Hf$_{3}$Zr$_{3}$Si$_{3}$PtRh$_{8}$ (space group #216) / ML-r2SCAN meta-GGA / formation energy from the elements: -1.0 eV/atom
glassy Mo–W–B–N (34 at.% Mo, 22 at.% W, 33 at.% B and 11 at.% N) / ML-r2SCAN meta-GGA (remark: a learned potential made the glass; the modulus is about 15% above a fully relaxed glass's) / tensile modulus: 265 GPa
AgSc(SeO4)2 (space group R-3) / ML-G0W0 with spin-orbit coupling / estimated band-gap energy: 5.8 eV
Na2MgSc7Cd (space group R-3m) / ML-revTPSS / formation energy from the elements: 0.1 eV/atom
film of TaV$_{2}$ on InAlP$_{2}$(110) / ML-r2SCAN with HSE06 band edges (remark: this method failed a lab check) / Schottky barrier to the conduction band: 1.0 eV
Cd$_{5}$OS$_{4}$ (space group #119), nitrogen substitutional on oxygen / ML-HSE06 hybrid DFT (remark: further charges may be stable) / acceptor ionization energy (-1/0): 1.5 eV
MnSb$_{2}$Se$_{4}$ (space group #12) / ML-HSE06 hybrid DFT / electronic part of the relative permittivity (ε$_{el}$): 11
Ti$_{4}$NbIn$_{4}$ (space group #12), (3 1 $\bar{2}$) face / an ML model of the study of adsorption in HSE06 (starting from r2SCAN's structures) / HSE06 ΔE$_{ads}$(F): -2.3 eV
CaMg$_{3}$Ga (space group #11) / ML-r2SCAN meta-GGA / plasma frequency: 4.0 eV
CrNbC$_{2}$ (space group #123) / ML-r2SCAN meta-GGA / bulk modulus B$_{0}$: 278 GPa
monolayer BiOBr on Ni(100) / ML-r2SCAN+rVV10 with HSE06 band edges (remark: this method failed a lab check) / Schottky barrier to the conduction band: -0.5 eV
PbZn$_{5}$S$_{6}$ (space group #12) / ML-HSE06 hybrid DFT / electronic part of the relative permittivity (ε$_{el}$): 6.4
Ba4Ga2SbAsN2 (space group P63/mmc) / ML-r2SCAN+rVV10 / formation energy from the elements: -1.0 eV/atom
VS$_{3}$ (space group #11), at 300 K / ML-r2SCAN+rVV10 / lattice contribution to thermal conductivity in the isotopically pure limit: 7 W/mK
Cmcm BaPdS$_{2}$(110)/F$\bar{4}$3m ScNiSb(110) heterojunction / ML-r2SCAN+rVV10 with HSE06 band edges / VBO (film − the substrate): -1.2 eV
CaCd$_{2}$BeTe$_{4}$ (space group #82) / ML-r2SCAN+rVV10 / formation energy from the elements: -0.7 eV/atom
Cs$_{2}$TaSeCl$_{5}$ (space group #107) / ML-r2SCAN+rVV10 / electron effective mass: 1.9 mₑ
La$_{6}$TaO$_{8}$ (space group #225), (1 1 0) face / ML-r2SCAN meta-GGA / WF: 2.4 eV
CuCr2O7 (space group P-1) / ML-r2SCAN meta-GGA (remark: without LO-TO splitting) / highest-frequency Γ mode without LO–TO splitting: 1047 cm⁻¹
Cs2BePbCl6 (space group P1) / ML-r2SCAN+rVV10 / electron effective mass: 1.1 mₑ
CaP2O6 (space group Cc), Te on O's site / ML-r2SCAN with HSE06 band edges (remark: further charges may be stable) / ε(0/+1) − E$_{v}$: 2.3 eV
La$_{3}$VO$_{5}$(OH)$_{3}$ (space group #11) / ML-r2SCAN+U / estimated band-gap energy: 1.9 eV
Mn$_{4}$Co$_{5}$Ge (space group #12), (1 1 0) face / ML-r2SCAN meta-GGA / WF: 4.1 eV
TiN(001) on B-ended AlB2(0001) (aluminium diboride structure) / ML-r2SCAN+rVV10 (remark: this method failed a lab check) / interfacial cleavage energy: 2.0 J m⁻²
C2/m Ga$_{2}$O$_{3}$(100) on a Pnma Sr$_{2}$Sn(001) substrate / ML-r2SCAN+rVV10 (remark: this method failed a lab check) / work of separation (WoS): 1.0 J m⁻²
glassy LaHfTiO$_{x}$ (La:Hf:Ti = 77:13:10) / ML-r2SCAN+rVV10 (remark: a learned potential made the glass) / tensile modulus: 88 GPa
CaGeO$_{3}$ (space group #2), cerium substitutional on calcium / ML-HSE06 hybrid DFT (remark: further charges may be stable) / ε(0/+1) − E$_{v}$: 5.0 eV
amorphous Si55B23Zn22 oxide / ML-r2SCAN meta-GGA (remark: a learned potential made the glass) / ε$_{s}$: 5.0
Ba$_{2}$MgSb$_{2}$ (space group #72), magnesium on the antimony site / ML-DD-RSH-CAM (remark: further charges may be stable) / acceptor ionization energy (-1/0): 1.2 eV
film of Nb$_{5}$Si$_{3}$ on GaN(10$\bar{1}$0) / ML-r2SCAN meta-GGA / interface energy: 1.9 J m⁻²
Hf2AgH3 (space group P4/nmm), (103) surface / ML-r2SCAN meta-GGA / WF: 4.1 eV
Ni(001)/Ca-terminated CaTiO$_{3}$(010) (orthorhombic perovskite structure) stack / ML-r2SCAN+rVV10 with HSE06 band edges / Schottky barrier to the conduction band: 1.0 eV